Estimated by a model fitted to DFT

crystal, theory, remark, work of separation [J/m²]
titanium dioxide (101) (P4₂/mnm) with a tetragonal chromium dioxide (101) overlayer, estimated r2SCAN+rVV10, this method failed a lab check: work of separation, 2.85
Fddd TiGe2(111) on P63/mmc Sc2O2S(0001), estimated r2SCAN+rVV10, this method failed a lab check: work of separation, 0.36
cubic cadmium fluoride (111) with a tetragonal niobium arsenide (103) overlayer, estimated r2SCAN+rVV10, this method failed a lab check: work of separation, 0.98
tetragonal Bi₂OS₂(001) with a B1 lithium hydride (100) overlayer, estimated r2SCAN+rVV10, -, 0.35
AlB2-type ThNi₂(101̄1) with a face-centered cubic platinum(111) overlayer, estimated r2SCAN+rVV10, -, 4.21
Im-3m Li(110) on P6422 TaSi2(0001), estimated r2SCAN+rVV10, -, 2.05
Fm-3m HgF2(111) on C2/m Y2Si2O7(110), estimated r2SCAN+rVV10, -, 1.51
hexagonal PtSn(101̄0) with a cubic MgAg(111) overlayer, estimated r2SCAN+rVV10, -, 2.09